Values estimated by a neural network for materials that may not exist

ML-DFT (r2SCAN) run on amorphous SiO2/HfO2 with an oxide layer of 75% Na and 25% Sn (remark: a learned potential made the glass; this method failed a lab check; the HfO2 is largely crystalline) finished: threshold shift = -1.262 V
ML-DFT (r2SCAN) run on Sc3IrS6 [C2/m] finished: mean lattice thermal conductivity with one isotope of each element at 300 K by the Boltzmann equation in r2SCAN = 5.8 W/(m K)
ML-DFT (r2SCAN) run on Li₂LaPt₂Au (001) [#123] finished: surface energy = 1.01 J/m2
ML-r2SCAN+rVV10 with HSE06 band edges run on Cmcm ScGe2(010) on Pmmm KAuO2(010) (remark: this method failed a lab check) finished: electron barrier = 1.35 eV
ML-r2SCAN and HSE06 run on Li₂MgO₂ [#137] finished: electronic permittivity = 2.68
ML-DFT (r2SCAN) run on HfHo2NbSc8 [R3m] finished: formation energy = 0.08 eV/atom
ML-r2SCAN+U run on Sr2NiTeO6 [R-3m], (11-20) surface finished: surface energy = 1.08 J/m2
an ML model of a learned potential run on amorphous Ta75Si25 oxide finished: density = 5.46 g/cm³